Wherever a method is named below, the value is a machine-learned estimate of what it would give, not a calculation or measurement. Some random noise has been added.

Going by ML-predicted r2SCAN+rVV10, the relaxed separation work (lower of the values for leaving the impurity on the film or on the substrate) for an interface holding an amount of C equivalent to 2/3 ML between TiAl(101) and La2SiO5(-101) (remark: this method failed a lab check: a work of adhesion's change between two substrates) should be about 0.9 J/m².
At the ML-predicted r²SCAN level, the film-substrate work of separation (including relaxation, with the impurity remaining on the surface where it is more stable) for an interface holding Cr at 1 monolayer coverage between Ag(001) and Ta-terminated Ta2B(001) (remark: not checked against measurements) is 2.8 J/m².
The ML-predicted HSE number for the binding energy Eb (energy released on pairing) for neutral pair from neutral constituents of the Re_{Zn}-Auᵢ complex in cubic ZnSe is about 2.0 eV.
Result for Na at an interstitial site placed at the Lu-on-Si(001) interface (remark: an idealized interface), ML-predicted r²SCAN level, interface segregation energy (referenced to the dopant inside the semiconductor, negative if the best interface site attracts it): -1.4 eV.
The E_bind (> 0 is attractive) for neutral pair from neutral constituents that ML-predicted HSE assigns to an aluminum–zirconium defect pair (Al_i–Zr_i) in GaSb (gallium(III) antimonide) is about 1.06 eV.
ML-predicted r²SCAN | one vanadium atom in an interstitial position at the boundary between Si(111) and a film of Pt (remark: an idealized interface) | dopant segregation energy (positive if the dopant prefers the semiconductor interior to every interface site) | -2.5 eV
System: Mo at a substitutional site complexed with a C interstitial defect in germanium (Ge); functional: ML-predicted HSE; E_bind (energy cost of separating the pair) for neutral pair from neutral constituents: 3.0 eV.
The stepwise interstitial binding energy obtained with ML-predicted HSE for a dopant-vacancy complex of composition AlV in diamond cubic elemental silicon with an extra Ru atom between lattice sites attached (remark: all defects neutral) is 3.20 eV.
ML-predicted r²SCAN segregation energy (best interface site versus semiconductor bulk, negative values favour pile-up) for an interface between amorphous Ga2O3 and Si3Ge(001) containing the Bi-on-Si substitution (remark: an idealized interface; a learned potential made the glass): about -0.51 eV.
We consider the interface between In(101) and YF3(111) containing 2.5 atoms of F per square nanometre (remark: this method failed a lab check: a work of adhesion's change between two substrates), for which the ML-predicted r2SCAN+rVV10 relaxed adhesion energy (work per area to split the interface, minimized over which surface keeps the impurity) is 0.8 J/m².
